ML-DFT-r2SCAN gives Th₄InGeN₂ (space group #187) an intraband plasma frequency of 3.17 eV. ML-DFT-r2SCAN predicts that MnNi₂Cu (space group #123) has an intraband plasma frequency of 5.72 eV.